Estimates from a network trained on simulations (not calculations)

CsZrCdAuS4 in P42/mmc | ML-r2SCAN+rVV10 and r2SCAN | effective LO phonon energy ħω_LO: 22.1 meV
trigonal Ca5Fe4Ni6Au in P3 | ML-DFT-r2SCAN | bandwidth of spin-wave excitations: 225 meV
tetragonal Ba2Sr6Ga8Ni7Pd3 in I4/mmm | ML-DFT-r2SCAN | density of states at the Fermi energy: 0.570 per eV per atom
rhombohedral SrMgIrY in R3m | ML-DFT-r2SCAN | R at λ = 550 nm: 47.4 %